Crystal & Symmetry & Functional & Adsorption energy of H by BEEF-vdW [eV] \\
\hline
RuIrAg$_6$(01-12) surface & P-3m1 & ML-BEEF-vdW, on RPBE's structures & -0.3 \\